Neural-network predictions for known or invented materials (not calculations):

With ML-r²SCAN, we obtain for Nd<sub>3</sub>Zn<sub>7</sub>Ge<sub>4</sub>B<sub>2</sub>Ir<sub>14</sub> (I4/mmm, no. 139) a total DOS at the Fermi energy of 0.25 per eV per atom.
Calculations on Nb2AsS2 (P63mc) with ML-vdW-DF-cx yield a total DOS at the Fermi energy of 0.6 per eV per atom.
Calculations on Ca2RuO4 (I4/mmm) with ML-PBEsol yield a total DOS at the Fermi energy of 0.37 per eV per atom.
With ML-r²SCAN, we obtain for NaGaSi (I4<sub>1</sub>md, no. 109) a total DOS at the Fermi energy of 0.17 per eV per atom.
Calculations on In<sub>2</sub>Sc<sub>2</sub>N (R-3m, no. 166) with ML-rev-vdW-DF2 yield a total DOS at the Fermi energy of 0.50 per eV per atom.
Calculations on BaNi<sub>9</sub>P<sub>5</sub> (P6<sub>3</sub>/mmc, no. 194) with ML-r²SCAN yield a total DOS at the Fermi energy of 0.55 per eV per atom.
With ML-r²SCAN, we obtain for Fe<sub>4</sub>Pd<sub>15</sub>PtAu<sub>14</sub> (Amm2, no. 38) a total DOS at the Fermi energy of 0.42 per eV per atom.
With ML-r²SCAN, we obtain for CoAu4Rh (C2/m) a total DOS at the Fermi energy of 0.48 per eV per atom.
Calculations on Ag<sub>6</sub>Au (R-3m, no. 166) with ML-r²SCAN yield a total DOS at the Fermi energy of 0.26 per eV per atom.
Calculations on Mg5Pt2 (Ibam) with ML-r²SCAN yield a total DOS at the Fermi energy of 0.35 per eV per atom.
With ML-r2SCAN+rVV10, we obtain for Dy<sub>3</sub>Au<sub>6</sub>Sn<sub>5</sub> (Immm, no. 71) a total DOS at the Fermi energy of 0.33 per eV per atom.
Calculations on MnPdCu6 (P-6m2) with ML-r²SCAN yield a total DOS at the Fermi energy of 0.36 per eV per atom.